Surrogate-model predictions

{"formula": "P63/mmc Mg(10-11) on Pm-3m YAg(111)", "xc": "surrogate r²SCAN+rVV10", "ideal work of separation [J/m2]": 1.77}
{"formula": "Bi12SiO20 (110) [I23]/LiTa3O8 (110) [C2/c]", "xc": "surrogate r²SCAN+rVV10", "ideal work of separation [J/m2]": 0.47}
{"formula": "Pd2B (010) [Pnnm]/HfN (100) [Fm-3m]", "xc": "surrogate r²SCAN+rVV10", "ideal work of separation [J/m2]": 2.63}
{"formula": "P3121 BeF2(10-11) on R-3m Al4C3(0001)", "xc": "surrogate r²SCAN+rVV10", "ideal work of separation [J/m2]": 0.64}
{"formula": "VN (100) [Fm-3m]/WP2 (111) [Cmc21]", "xc": "surrogate r²SCAN+rVV10", "ideal work of separation [J/m2]": 1.79}
{"formula": "Si-terminated FeSi-structured CoSi (111) with a Cd (0001) overlayer", "xc": "surrogate r²SCAN+rVV10", "remark": "this method has passed no lab check, and failed one on pairs that react", "ideal work of separation [J/m2]": 1.85}
{"formula": "RhSi (110) [P213]/FeCo (110) [Pm-3m]", "xc": "surrogate r²SCAN+rVV10", "ideal work of separation [J/m2]": 3.85}
{"formula": "P4/nmm Ta2Se(001) on P-62m Pd2Si(10-10)", "xc": "surrogate r²SCAN+rVV10", "ideal work of separation [J/m2]": 0.98}
{"formula": "PaAs (100) [Fm-3m]/TlAlF4 (001) [P4/mmm]", "xc": "surrogate r²SCAN+rVV10", "remark": "this method failed a lab check: work of separation", "ideal work of separation [J/m2]": 0.29}
{"formula": "Pm-3m PrMg(110) on P63/mmc La(0001)", "xc": "surrogate r²SCAN+rVV10", "ideal work of separation [J/m2]": 1.71}
{"formula": "rock salt-structured TaC (110) with a Ce (001) overlayer", "xc": "surrogate r²SCAN+rVV10", "remark": "this method has passed no lab check, and failed one on pairs that react", "ideal work of separation [J/m2]": 4.5}
{"formula": "Cu3Al (001) [Pmmn]/Fe4N (100) [Pm-3m]", "xc": "surrogate r²SCAN+rVV10", "ideal work of separation [J/m2]": 3.48}
{"formula": "ZrNi3 (10-11) [P63/mmc]/Ru (10-10) [P63/mmc]", "xc": "surrogate r²SCAN+rVV10", "ideal work of separation [J/m2]": 4.99}
{"formula": "CoGa (110) [Pm-3m]/YSF (10-10) [P63/mmc]", "xc": "surrogate r²SCAN+rVV10", "remark": "this method failed a lab check: work of separation", "ideal work of separation [J/m2]": 0.68}
{"formula": "Au (100) [Fm-3m]/CaO (100) [Fm-3m]", "xc": "surrogate r²SCAN+rVV10", "remark": "this method failed a lab check: work of separation", "ideal work of separation [J/m2]": 0.9}
{"formula": "Hf5Si3 (10-10) [P63/mcm]/MoS2 (0001) [R3m]", "xc": "surrogate r²SCAN+rVV10", "remark": "this method failed a lab check: work of separation", "ideal work of separation [J/m2]": 1.99}
{"formula": "RuAl (110) [Pm-3m]/Ti3InN (100) [Pm-3m]", "xc": "surrogate r²SCAN+rVV10", "ideal work of separation [J/m2]": 4.19}
{"formula": "RuO2 (110) [P42/mnm]/WP2 (021) [Cmc21]", "xc": "surrogate r²SCAN+rVV10", "ideal work of separation [J/m2]": 1.97}
{"formula": "Pt2Ge (10-10) [P-62m]/Co2FeAl (111) [Fm-3m]", "xc": "surrogate r²SCAN+rVV10", "ideal work of separation [J/m2]": 3.9}
{"formula": "BiOCl (001) [P4/nmm]/BaTiO3 (100) [P4mm]", "xc": "surrogate r²SCAN+rVV10", "ideal work of separation [J/m2]": 0.61}
{"formula": "Fm-3m NaCl(100) on Fm-3m Rb2Se(110)", "xc": "surrogate r²SCAN+rVV10", "ideal work of separation [J/m2]": 0.28}
{"formula": "SnTe (110) [Fm-3m]/Ag2GeS3 (100) [Cmc21]", "xc": "surrogate r²SCAN+rVV10", "ideal work of separation [J/m2]": 0.37}
{"formula": "Ga2Se3 (010) [Cc]/BaB2Se6 (001) [Cmce]", "xc": "surrogate r²SCAN+rVV10", "ideal work of separation [J/m2]": 0.29}
{"formula": "Pmmn Cu3Al(021) on Fm-3m YSe(100)", "xc": "surrogate r²SCAN+rVV10", "ideal work of separation [J/m2]": 1.9}
{"formula": "CoGa3 (001) [P42/mnm]/PbZrO3 (001) [Pbam]", "xc": "surrogate r²SCAN+rVV10", "remark": "this method failed a lab check: work of separation", "ideal work of separation [J/m2]": 1.45}
{"formula": "Nb5Se4 (110) [I4/m]/AlF3 (10-14) [R-3c]", "xc": "surrogate r²SCAN+rVV10", "remark": "this method failed a lab check: work of separation", "ideal work of separation [J/m2]": 0.56}
{"formula": "Ag4SiO4 (101) [P42/n]/GeSe (100) [Pnma]", "xc": "surrogate r²SCAN+rVV10", "ideal work of separation [J/m2]": 0.97}
{"formula": "BN (0001) (layered boron nitride type) with an Y (0001) overlayer", "xc": "surrogate r²SCAN+rVV10", "remark": "this method failed its lab check", "ideal work of separation [J/m2]": 0.37}
{"formula": "rock salt-structured SrO (110) with an Al3Sc (111) overlayer", "xc": "surrogate r²SCAN+rVV10", "remark": "this method failed a lab check: a work of adhesion's change between two substrates", "ideal work of separation [J/m2]": 1.68}
{"formula": "Pm-3m SrTl(111) on Pm-3m ScAl3(111)", "xc": "surrogate r²SCAN+rVV10", "ideal work of separation [J/m2]": 1.76}
{"formula": "Cr3Si (110) [Pm-3n]/SnTe (110) [Fm-3m]", "xc": "surrogate r²SCAN+rVV10", "remark": "this method failed a lab check: work of separation", "ideal work of separation [J/m2]": 3.26}
{"formula": "B-terminated aluminium diboride-structured NbB2 (0001) with a Ga (010) overlayer", "xc": "surrogate r²SCAN+rVV10", "remark": "this method has passed no lab check, and failed one on pairs that react", "ideal work of separation [J/m2]": 2.42}